Machine-learning estimates, not calculations

With ML-predicted r²SCAN+rVV10, we obtain for rhombohedral RhF3(01-12) on top of hexagonal WS2(0001) an interface separation energy of 0.37 J/m^2.
Calculations on the Al(001)/TiO2(100) (rutile structure) interface with ML-predicted r²SCAN+rVV10 (remark: this method failed a lab check: a work of adhesion's change between two substrates) yield a work of interfacial separation per unit area of 1.19 J/m^2.
With ML-predicted r²SCAN+rVV10, we obtain for tetragonal TiH2(101) on top of tetragonal Nb5Se4(110) an interface separation energy of 1.32 J/m^2.
With ML-predicted r²SCAN+rVV10, we obtain for tetragonal WB(001) on top of rhombohedral Zr3O(11-23) an interface separation energy of 4.51 J/m^2.
Calculations on hexagonal WC(10-11) on top of cubic Ni(100) with ML-predicted r²SCAN+rVV10 yield an interface separation energy of 4.58 J/m^2.
Calculations on orthorhombic HfTe5(010) on top of trigonal Mg3Sb2(0001) with ML-predicted r²SCAN+rVV10 (remark: this method failed a lab check: work of separation) yield an interface separation energy of 0.4 J/m^2.
With ML-predicted r²SCAN+rVV10, we obtain for Ce(001) on Zr-ended Zr2SnC(0001) (211 MAX structure) (remark: this method has passed no lab check, and failed one on pairs that react) a work of interfacial separation per unit area of 2.62 J/m^2.
With ML-predicted r²SCAN+rVV10, we obtain for Al(111) on Ga2O3(0001) (corundum structure) (remark: this method failed a lab check: a work of adhesion's change between two substrates) a work of interfacial separation per unit area of 1.69 J/m^2.
With ML-predicted r²SCAN+rVV10, we obtain for orthorhombic LaCrO3(001) on top of SiC(110) (F-43m) an interface separation energy of 3.82 J/m^2.
Calculations on cubic K(111) on top of trigonal Ti2O(0001) with ML-predicted r²SCAN+rVV10 yield an interface separation energy of 1.26 J/m^2.
Calculations on Fm-3m Co2FeAl(100) on P213 ZrOS(100) with ML-predicted r²SCAN+rVV10 (remark: this method failed a lab check: work of separation) yield an interface separation energy of 2.71 J/m^2.
With ML-predicted r²SCAN+rVV10, we obtain for rhombohedral HgIn(10-14) on top of cubic TaC(100) an interface separation energy of 1.17 J/m^2.
With ML-predicted r²SCAN+rVV10, we obtain for cubic MgO(100) on top of rhombohedral RbHoSe2(0001) an interface separation energy of 0.17 J/m^2.
With ML-predicted r²SCAN+rVV10, we obtain for tetragonal Ba2ZrS4(110) on top of tetragonal Ba2ZnN2(110) an interface separation energy of 0.81 J/m^2.
With ML-predicted r²SCAN+rVV10, we obtain for Pm-3m UO3(110) on F-43m GaSb(100) an interface separation energy of 0.75 J/m^2.
With ML-predicted r²SCAN+rVV10, we obtain for Rh(001) on NiSi(011) (MnP structure) (remark: this method has passed no lab check, and failed one on pairs that react) a work of interfacial separation per unit area of 4.71 J/m^2.
With ML-predicted r²SCAN+rVV10, we obtain for P-3m1 Ta2C(0001) on P63/mmc Ta4AlC3(0001) an interface separation energy of 6.45 J/m^2.
Calculations on cubic ZrB12(111) on top of hexagonal Ti3SiC2(0001) with ML-predicted r²SCAN+rVV10 yield an interface separation energy of 8.18 J/m^2.
Calculations on tetragonal AgGaSe2(101) on top of tetragonal Cu2CdSnTe4(001) with ML-predicted r²SCAN+rVV10 yield an interface separation energy of 0.38 J/m^2.
With ML-predicted r²SCAN+rVV10, we obtain for Immm Nb3B4(001) on I4/mcm Ta2B(211) an interface separation energy of 5.05 J/m^2.
With ML-predicted r²SCAN+rVV10, we obtain for hexagonal WC(10-10) on top of tetragonal TiAl(110) an interface separation energy of 5.05 J/m^2.
Calculations on tetragonal SrCu2O2(100) on top of orthorhombic GdGaO3(110) with ML-predicted r²SCAN+rVV10 yield an interface separation energy of 1.68 J/m^2.
Calculations on trigonal Ta2C(0001) on top of cubic HfC(100) with ML-predicted r²SCAN+rVV10 yield an interface separation energy of 3.63 J/m^2.
With ML-predicted r²SCAN+rVV10, we obtain for hexagonal Ta2GaC(0001) on top of tetragonal BaMoO4(101) (remark: this method failed a lab check: work of separation) an interface separation energy of 1.14 J/m^2.